crystal & symmetry & functional & unscreened plasma energy of free electrons [eV] \\
\hline
SrRh4B & P6/mmm & ML-r2SCAN & 3.9 \\
intermetallic Sc2Pd4Ga3Al & P-4m2 & ML-r2SCAN & 4.5 \\
intermetallic SrRhAu & P4/nmm & ML-r2SCAN & 3.3 \\
CuSi16Os8Pt7 & P4/mmm & ML-r2SCAN & 3.8 \\
strontium nickel palladium arsenide Sr2Ni3PdAs4 & P-4m2 & ML-r2SCAN & 3.8 \\
cerium nickel silver phosphide Ce2Ni4AgP3 & F-43m & ML-r2SCAN & 2.0 \\
intermetallic La3Ag2Au4 & C2/m & ML-r2SCAN & 4.3 \\
Y4ZnGe8 & P-4m2 & ML-r2SCAN & 4.2 \\
Sc5Rh6Al & Immm & ML-r2SCAN & 3.3 \\
Sc42BiIr7Se15 & F-43m & ML-r2SCAN & 1.2 \\
intermetallic Sc2Al3CuRh2 & Ima2 & ML-r2SCAN & 3.7 \\
Mg2MoRh3 & P-3m1 & ML-r2SCAN & 3.2 \\